formula	symmetry	case	method	remark	result
SrGeF6	#84	-	ML-GW (G0W0 from r²SCAN)	-	estimated band gap 11.02 eV
Pb7ZnGa16Te16Se16	#1	-	ML-PBEsol	-	bulk modulus B0 27.2 GPa
MoIr on InAlAs2(001)	-	-	ML-r²SCAN	-	γ_int 1.23 J/m^2
NiRh6Ga	C2/m	-	ML-r²SCAN	-	G-modulus 108 GPa
Sr3CoTa2O9	#164	-	ML-r²SCAN+U	-	mh* 4.9 m_e
Bi3InGe2Se8	#12	point defect V_Se	ML-HSE06	further charges may be stable	(0/+) level relative to the valence band maximum 0.75 eV
P6222 NbGe2(0001) on P63/mmc MoTe2(0001)	-	-	ML-r²SCAN+rVV10 with HSE06 band edges	this method failed a lab check	electron Schottky barrier 0.31 eV
Pt3Sn(111) on a SnO(001) (litharge type) substrate	-	-	ML-r²SCAN+rVV10	this method failed a lab check	work of separation W_sep 1.52 J/m^2